Estimated by a model fitted to DFT

{"compound": "HfO2", "space_group": "P21/c", "system": "migration of interstitial P, monoclinic, charge +3", "method": "ML-r2SCAN", "migration energy [eV]": 2.75}
{"compound": "4H-SiC", "system": "nearest-neighbour configuration of O at an interstitial site and Zn at a site normally held by C", "method": "estimated HSE06", "neutral complex dissociation energy [eV]": 1.6}